compound, functional, remark, formation energy E_f [eV per atom]
amorphous Zn0.33Ga0.31In0.24Si0.12O1.4, ML-r2SCAN+rVV10, a learned potential made the glass, -1.96